Estimates for ideal, clean interfaces

At the ML-predicted r2SCAN+rVV10 level, R-3m Ti8C5(0001) on Pm-3n Mo3Ge(111) shows a W_sep of 4.51 J m-2.
At the ML-predicted r2SCAN+rVV10 level, the KCl (100)/FeF2 (101) interface shows a W_sep of 0.53 J m-2.
At the ML-predicted r2SCAN+rVV10 level, the PtSn (10-10)/Pt3Ge (211) interface shows a W_sep of 2.42 J m-2.
At the ML-predicted r2SCAN+rVV10 level, P4/mmm TiAlN2(110) [rock salt (100)] on C2/m Ga2O3(100) (remark: this method failed a lab check: work of separation) shows a W_sep of 2.89 J m-2.
At the ML-predicted r2SCAN+rVV10 level, P-4m2 AlInAs2(100) [zincblende (110)] on F-43m GaSb(100) shows a W_sep of 1.06 J m-2.
According to ML-predicted r2SCAN+rVV10, the Nb3Pt (111)/Bi2GeTe4 (0001) interface (remark: this method failed a lab check: work of separation) has a W_sep of 2.59 J m-2.
According to ML-predicted r2SCAN+rVV10, Li3PO4 (010) (lithiophosphate structure) covered by Cu (001) (remark: this method failed a lab check: a work of adhesion's change between two substrates) has a W_sep of 0.68 J m-2.
According to ML-predicted r2SCAN+rVV10, the LaGa2 (10-12)/Cu2CdSiTe4 (001) interface (remark: this method failed a lab check: work of separation) has a W_sep of 1.61 J m-2.